Machine-learning estimates for real and hypothetical materials (not calculations):

ML-r²SCAN run on Ca2AsI [No. 166] finished: bulk modulus B = 33.5 GPa
ML-r²SCAN run on Pd2MnSi [No. 63], (001) slab finished: work function φ = 4.44 eV
ML-r²SCAN run on NaMg3As3 [No. 36] finished: r2SCAN electronic dielectric constant = 8.7
ML-r²SCAN run on Zr6ZnAu2N3 [R3m], (11-20) surface finished: r2SCAN Ead(CO) = -2.52 eV
ML-r²SCAN+rVV10 run on non-crystalline Se-As-Fe (12 at.% As and 8 at.% Fe, balance Se) (remark: a learned potential made the glass) finished: Young's modulus E = 14.5 GPa
ML-HSE06 run on Sr2PdTiO6 [No. 14] finished: high-frequency dielectric constant ε∞ = 6.40
ML-r²SCAN+rVV10 with HSE06 band edges run on Mg-terminated KMgF3 (001) (cubic perovskite type) with a Ni (111) overlayer finished: n-type Schottky barrier height = 4.71 eV
ML-r²SCAN run on Rb4HfO4 [P21/c] finished: average LTC at 300 K excluding isotope scattering, from r2SCAN Boltzmann transport calculations = 0.77 W/mK
ML-r²SCAN run on Li3Zn3As2P [No. 67] finished: predicted bandgap energy = 1.20 eV
ML-r²SCAN+U run on RbSr2Cr2F11 [No. 139], (107) slab, from the bulk band edges finished: IP = 6.95 eV
ML-PBEsol run on Al5Sm2Rh [C2/m], (10-1) surface finished: E_surf = 1.34 J m-2
ML-r²SCAN+rVV10 run on WSi2As4 [No. 187], at 300 K finished: isotope-pure lattice thermal conductivity (LTC) = 54 W/mK